Surrogate-model predictions

zinc-blende GaAs, B_Ga-Cl_As complex; ML-predicted HSE06; complex binding energy for total charge +2 0.05 eV
monoclinic ZrO2, substitutional Ti on the Zr site immediately neighbouring Ag on the Zr sublattice; surrogate HSE06; pair binding energy at total charge -1 0.42 eV
wurtzite GaN, Be on Ga's site next to Zr on Ga's site; estimated HSE06; binding energy associated with Be_Ga(-1) + Zr_Ga(+1) → Be_Ga–Zr_Ga(0) 0.6 eV
sapphire (Al2O3), Al on O's site next to a vacancy of Al; surrogate HSE06; binding energy, neutral complex from neutral partners 11.69 eV
diamond-cubic Ge in Fd-3m, one Li atom in an interstitial position immediately neighbouring substitutional N on the Ge site; ML-predicted HSE06; reaction energy gain for N_Ge(-1) + Li_i(+1) → N_Ge–Li_i(0) 0.98 eV
c-Si, cobalt interstitial paired with a vanadium interstitial; ML-estimated HSE06; binding energy (positive if they attract) (Co_i(+1) + vanadium_i(+1) → Co_i–vanadium_i(+2)) 0.06 eV
diamond (C), substitutional tin on the carbon sublattice next to a chromium interstitial; ML-HSE06; association energy for Sn_C(0) + Cr_i(+1) → Sn_C–Cr_i(+1) 0.69 eV
4H-SiC, As on Si's site next to H on Si's site; ML-estimated HSE06; binding energy (Fermi level at mid-gap) 0.96 eV
bixbyite In2O3 in Ia-3, Br on the O site next to Mg on the In site; surrogate HSE06; charge-neutral pair binding energy 2.72 eV
monoclinic HfO2, Ca occupying one Hf site next to the Ca-on-Hf substitution; ML-estimated HSE06; defect-pair binding energy for Ca_Hf(-2) + Ca_Hf(0) → Ca_Hf–Ca_Hf(-2) 0.86 eV
zircon, ZrSiO4, vacancy of Zr next to interstitial Li; surrogate HSE06; binding energy at E_F = mid-gap 3.63 eV
HfZrO4 in Pc, Re_Hf-H_i pair, an ordered alloy; estimated HSE06; binding energy (positive if they attract) (Fermi level at mid-gap) -0.04 eV